Output of a DFT surrogate for real and hypothetical materials (not simulated directly).

Crystal & Symmetry & Case & Functional & Remark & Result \\
\hline
MnP₃ & Im-3 & manganese–phosphorus anti-site defect pair, charge: 0 & ML-DFT-r2SCAN & - & formation energy of a pair of neighbouring anti-site defects 3.33 eV \\
Cd0.375Mg0.625Se/MgS on Cd0.375Mg0.625Se(110) & - & - & ML-HSE06 + spin-orbit coupling & this method failed a lab check & conduction band lineup (MgS measured from Cd₀.₃₇₅Mg₀.₆₂₅Se) 0.49 eV \\